Estimated by a model fitted to DFT

{"formula": "trigonal IrGe4(10-11) on hexagonal Sm(0001)", "xc": "ML-estimated r²SCAN+rVV10", "work of separation [J/m²]": 2.97}
{"formula": "tetragonal PbClF(001) on orthorhombic LiC(011)", "xc": "ML-estimated r²SCAN+rVV10", "work of separation [J/m²]": 0.26}